# Values estimated by a neural network for real and hypothetical materials

With ML-r2SCAN with HSE06 band edges, we obtain for La on Hg's site in Cu2HgSiSe2S2 (Fmm2) (in the growth that favours it most) (remark: further charges may be stable) a defect formation energy with E_F halfway between the VBM and CBM of 1.34 eV.

With ML-r2SCAN, we obtain for non-crystalline WO₃-SnO₂ (30 mol% SnO₂, balance WO₃) (remark: a learned potential made the glass) a static relative permittivity ε_r of 10.8.

With ML-r2SCAN+rVV10, we obtain for Cmce CoGe2(110) on Fm-3m NaBr(100) (remark: this method failed a lab check) a work of separation of 0.37 J m⁻².

With ML-r2SCAN, we obtain for the BaSrRuTaO₆ (112̄3) surface (P6₃/mmc, #194) a specific surface energy of 1.41 J m⁻².

Calculations on K(110)/rutile-structured IrO₂(100) with ML-r2SCAN+rVV10 (remark: this method failed a lab check) yield a work of separation of 2.10 J m⁻².

With ML-r2SCAN with HSE06 band edges, we obtain for a Ca(Hg) center in magnesium mercury cadmium sulfide (Mg₂HgCdS₄) (I4̄2m, #121) (optimal growth conditions for forming the defect) (remark: further charges may be stable) a defect formation energy with E_F halfway between the VBM and CBM of 0.74 eV.

Calculations on niobium palladium sulfide (Nb₂Pd₃S₈) (R3̄c, #167) with ML-r2SCAN yield a low-frequency dielectric constant of 13.4.

Calculations on orthorhombic Gd₃NbO₇(100) deposited on cubic CaS(100) with ML-r2SCAN+rVV10 (remark: this method failed a lab check) yield a work of separation of 1.04 J m⁻².

With ML-r2SCAN with HSE06 band edges, we obtain for a Zr(Sc) center in Sc₂O₃ (scandium sesquioxide) (Ia3̄, #206) (optimal growth conditions for forming the defect) (remark: further charges may be stable) a defect formation energy with E_F halfway between the VBM and CBM of -1.50 eV.

Calculations on non-crystalline SiO₂-La₂O₃-Sc₂O₃ (21.7 mol% La₂O₃ and 5.7 mol% Sc₂O₃, balance SiO₂) with an ML model of a learned potential yield a mass density of 3.94 g/cm3.

Calculations on a film of cubic ScB₁₂(111) on orthorhombic PbBr₂(001) with ML-r2SCAN+rVV10 with HSE06 band edges (remark: this method failed a lab check) yield an n-type Schottky barrier of 1.20 eV.

With ML-r2SCAN, we obtain for manganese boride (MnB₃) (P6₃/mmc, #194) a heat of formation of -0.14 eV/atom.